Approximate values from a learned model for real and hypothetical materials (not first-principles results):

Calculations on YLa3N4 (Cm) with ML-DFT (r2SCAN) yield a shear modulus of 33.4 GPa.